| crystal | space group | method | shear modulus [GPa] |
|---|---|---|---|
| O$_{5}$SiW | P4/n | ML-r2SCAN meta-GGA | 51 |
| potassium scandium sulfide K$_{4}$Sc$_{14}$S$_{21}$ | C2/m | ML-r2SCAN+rVV10 | 32.7 |
| sodium tungsten sulfide Na$_{2}$WS$_{4}$ | Pna2$_{1}$ | ML-r2SCAN meta-GGA | 8.3 |
| thallium ytterbium iodide TlYbI$_{3}$ | Pnma | ML-r2SCAN+rVV10 | 9.5 |